Estimates for ideal, clean interfaces

Crystal & Method & Remark & Work of separation [J/m²] \\
\hline
terbium monotelluride (100) on a ScNiSb (100) substrate & ML-predicted r²SCAN+rVV10 & this method failed a lab check: work of separation & 1.61 \\
actinium (110) on an yttrium scandate (100) substrate & ML-predicted r²SCAN+rVV10 & this method failed a lab check: work of separation & 1.32 \\
Pm-3m MgAg(100) on F-43m BAs(100) & ML-predicted r²SCAN+rVV10 & this method failed a lab check: work of separation & 1.97 \\
cerium (111) coating on hafnium nitride (110) (rock salt structure) & ML-predicted r²SCAN+rVV10 & this method has passed no lab check, and failed one on pairs that react & 3.53 \\
zinc orthostannate (001) [spinel (100)] on a bismuth oxyselenide (101) substrate & ML-predicted r²SCAN+rVV10 & - & 1.17 \\
Ce(111) on Y2Si2O7(111) (thortveitite structure) & ML-predicted r²SCAN+rVV10 & this method failed a lab check: a work of adhesion's change between two substrates & 1.51 \\
tin telluride (100) on a GeAsSe (001) substrate & ML-predicted r²SCAN+rVV10 & - & 0.28 \\
vanadium dihydride (110) on a nickel (111) substrate & ML-predicted r²SCAN+rVV10 & - & 3.62 \\
P6/mmm FeSn(10-10) on Fm-3m K2Pt(111) & ML-predicted r²SCAN+rVV10 & this method failed a lab check: work of separation & 1.21 \\
NbAu$_2$ (11-20) on a PtSn (10-10) substrate & ML-predicted r²SCAN+rVV10 & - & 2.39 \\
Y$_4$C$_5$ (010) on a Nb$_2$Se (001) substrate & ML-predicted r²SCAN+rVV10 & - & 2.08 \\
iridium oxide (110) on a cobalt disilicide (111) substrate & ML-predicted r²SCAN+rVV10 & - & 3.19 \\